formula	symmetry	system	functional	IP [eV]
CdAlSbS (010) surface	Pca2_1	-	ML-r2SCAN+rVV10	5.09
InSiTe3 (0001) surface	R-3	-	ML-r2SCAN+rVV10	5.58
PbSn12Si11O48 (100) surface	C2	-	ML-r2SCAN	7.72
magnesium niobate (10-1) surface	Cmmm	-	ML-r2SCAN	7.54
Bi2HgO4 (001) surface	P4/ncc	-	ML-r2SCAN+U	5.33
LaAgOS	P4bm	(110) surface	ML-r2SCAN	4.61
RbTaTe2	P63/mmc	(11-20) surface	ML-r2SCAN	3.22
cesium cadmium bromide (110) surface	Pnma	-	ML-r2SCAN	6.39
ZnSiSb2	I-42d	(101) surface	ML-r2SCAN	4.57
Sr4ThO6 (11-20) surface	R-3c	-	ML-r2SCAN	4.03
AuIrO2	R-3m	(01-12) surface	ML-r2SCAN	4.95
Bi3Ni4V(TaO4)8 (42-3) surface	C2/m	-	ML-r2SCAN+U	6.57